| compound | space group | method | result |
|---|---|---|---|
| Zn2SnSiSb4 | I-4 | ML-r²SCAN | effective e33 along the optimum direction 0.1 C m⁻² |
| Zr2Ni2Ge | P4/mbm | ML-r²SCAN | reflectivity at the bottom of the spectral dip 52 % |
| C13H13AgI2O2S | P-1 | ML-r2SCAN+rVV10 shifted to the HSE06 gap | RI at 589 nm 1.9 |
| Pd2Zn3Y2 | C2/m | ML-r²SCAN | real part of the dielectric function at 633 nm -9 |
| Rb4Sr3Zn3Co12F40 | P2/m | ML-r2SCAN+U shifted to the HSE06 gap | α at 589 nm (direct transitions only) 0 per μm |
| Rb8PbGe3S12 | Cm | ML-r2SCAN+rVV10 shifted to the HSE06 gap | α at 589 nm (direct transitions only) 0 per μm |
| Cu2GaInS4 | I-4 | ML-r²SCAN | infrared intensity IIR of the strongest IR-active phonon 654 km/mol |
| Fm-3m NiSi2(111) on P-6m2 NbN(10-11) | - | ML-r2SCAN+rVV10 | contact potential difference (CPD) 0.9 eV |